Machine-learning estimates, not calculations

| Formula | Space group | Case | Functional | Result |
|---|---|---|---|---|
| tetragonal SrTiO3 | - | As occupying one O site adjacent to one Al atom in place of a host Ti atom | estimated HSE06 | binding energy (positive if they attract) (Al_Ti(-1) + As_O(-1) → Al_Ti–As_O(-2)) 0.1 eV |
| monoclinic ZrO2 | P21/c | Sb on Zr's site next to Se on O's site | ML-HSE06 | complex binding energy with E_F at mid-gap 0.51 eV |
| monoclinic HfO2 | P21/c | complex of a Mo atom occupying a Hf site and substitutional Mo on the Hf sublattice | ML-predicted HSE06 | energy released by the reaction Mo_Hf(0) + Mo_Hf(0) → Mo_Hf–Mo_Hf(0) 0.1 eV |
| rutile TiO2 | - | niobium replacing a titanium atom beside a Cl_O substitution | ML-predicted HSE06 | Fermi-level-dependent binding energy at mid-gap -0.15 eV |
| cuprite (Cu2O) | - | silicon substituting for copper beside nitrogen on the oxygen site | ML-predicted HSE06 | energy lowering upon pairing, N_O(-1) + Si_Cu(+1) → N_O–Si_Cu(0) 1.15 eV |
| β-Si3N4 | - | Mn substituting for Si in the first coordination shell of Sr substituting for Si | estimated HSE06 | binding energy (Fermi level at the conduction band's bottom) -1.73 eV |
| 4H-SiC | P63mc | F_Si-F_i pair | surrogate HSE06 | binding energy with the Fermi level at mid-gap 2.92 eV |
| silicon | - | interstitial C next to interstitial Li | ML-estimated HSE06 | binding energy evaluated at the conduction band's bottom 1.3 eV |